Learned estimates of DFT results for real and hypothetical materials.

formula	space group	system	method	remark	result
β-AlGaO$_{3}$/β-Al$_{0.25}$In$_{0.5}$Ga$_{1.25}$O$_{3}$ heterojunction (substrate: β-Ga$_{2}$O$_{3}$(010))	-	-	an ML model of a dielectric-dependent hybrid with spin–orbit coupling	this method failed a lab check	CBM of β-Al$_{0.25}$In$_{0.5}$Ga$_{1.25}$O$_{3}$ relative to β-AlGaO$_{3}$ -1.4 eV
BiCa$_{2}$Ba$_{2}$SbO	I4mm	-	ML-r²SCAN+rVV10	-	effective mass (holes) 0.28 m₀
Pt2HfTc2	P4/mbm	-	ML-r²SCAN+rVV10	-	E$_{form}$ -0.5 eV atom⁻¹
PdBe$_{26}$S$_{27}$	F$\bar{4}$3m	-	ML-r2SCAN meta-GGA	-	bulk modulus K 97 GPa
amorphous silicon-antimony-tellurium-selenium (22 at.% Si, 13 at.% Sb, 39 at.% Te and 26 at.% Se)	-	-	ML-HSE06 hybrid DFT	a learned potential made the glass	predicted energy gap excluding band tails 2.0 eV
TaWMn4	P-3m1	(0001) surface	ML-r2SCAN meta-GGA	-	work function Φ 4.1 eV
1L SnS contacted by Cu(100)	-	-	ML-r²SCAN+rVV10 with HSE06 band edges	this method failed a lab check	electron Schottky barrier 0.8 eV
Ti6IrCu	P-4m2	-	ML-r2SCAN meta-GGA	-	bulk modulus K 144 GPa
amorphous Al78K11Nb11 oxide	-	-	ML-r²SCAN+rVV10	a learned potential made the glass	elastic modulus 116 GPa
PbGaCrO6	P42nm	(110) surface	ML-r2SCAN meta-GGA	-	surface energy σ 0.6 J/m2
SnAuCsTe$_{3}$	C2/m	-	ML-r²SCAN+rVV10	-	elastic shear modulus 7 GPa
C$_{18}$H$_{6}$Br$_{2}$As$_{2}$O$_{2}$	P2$_{1}$/c	-	ML-r²SCAN+rVV10	-	m$_{e}$* 4 m₀
W12Se7S16O	P1	-	ML-HSEsol	-	E$_{form}$ -0.8 eV atom⁻¹
Pt$_{7}$Rh$_{16}$Sc	Cm	-	ML-r2SCAN meta-GGA	-	predicted band-gap energy 0.0 eV
TcTi$_{3}$AlCo$_{8}$Ge$_{16}$O$_{51}$	P1	-	ML-r²SCAN+U+rVV10	-	elastic shear modulus 48 GPa
ScVO3	Pnma	(121) surface	ML-r2SCAN meta-GGA	-	surface energy σ 1.5 J/m2
Ca$_{2}$Cu$_{4}$C	P$\bar{3}$m1	(0001) surface plane	ML-r2SCAN meta-GGA	-	work function Φ 3.1 eV
Na2TcF6	P-3m1	at 300 K	ML-r2SCAN meta-GGA	-	isotopically pure lattice thermal conductivity 1.2 W m-1 K-1
amorphous HfO$_{2}$ covered by crystalline AlZn	-	-	ML-r2SCAN meta-GGA	a learned potential made the glass; this method failed a lab check	Φ$_{m}$,eff 3.6 eV
CeNaP$_{2}$O$_{7}$	P2$_{1}$	(001) surface plane	ML-r2SCAN meta-GGA	-	r²SCAN ΔE$_{ads}$(H) 0.2 eV
Pd$_{2}$B/H-terminated diamond(110) interface	-	-	ML-r2SCAN meta-GGA	-	interfacial energy 0.4 J/m2
amorphous Al$_{0.8}$Si$_{0.2}$O$_{0.36}$N$_{0.83}$/4H-SiC gate stack	-	-	ML-r²SCAN with hybrid band edges	a learned potential made the glass; this method failed a lab check	electron tunneling barrier 0.7 eV
amorphous SiO2/HfO2 with an oxide layer of 75% Cs and 25% Sn	-	-	ML-r2SCAN meta-GGA	a learned potential made the glass; this method failed a lab check; the HfO2 is largely crystalline	threshold voltage shift -1.75 V
MoNi$_{10}$Al$_{3}$O$_{22}$	R32	-	ML-r²SCAN+U	-	m$_{e}$* 2.6 m₀